Crystal; Symmetry; System; Method; Remark; Result
amorphous B32As31Ge6Se31; -; -; ML-r2SCAN; a learned potential made the glass; static dielectric constant 12
single-layer PbI2 contacted by TaSe2; -; -; ML-r2SCAN+rVV10 with HSE06 band edges; this method failed a lab check; electron barrier 1.4 eV
tetragonal Ti4Pd15Au; P4/mmm; -; ML-PBEsol; -; formation energy -0.6 eV/atom
NaSi2N3; Cmc21; -; ML-r2SCAN; -; mean lattice thermal conductivity with one isotope of each element at 300 K by the Boltzmann equation in r2SCAN 41 W/(m K)
trigonal Pt2MnS3; P3m1; -; ML-HSE06; -; predicted band gap 0.0 eV
Sc5Cr2Ru; I4/mcm; -; ML-r2SCAN; -; formation energy -0.1 eV/atom
orthorhombic CsRbAsP2; Fmmm; Fe-for-P substitution (FeP), in the growth that favours it most; ML-r2SCAN+rVV10 with HSE06 band edges; further charges may be stable; formation energy with Fermi level in mid gap 1.8 eV
amorphous Ga31Si5Te64; -; -; ML-r2SCAN+D3; a learned potential made the glass; predicted gap without tail states 1.2 eV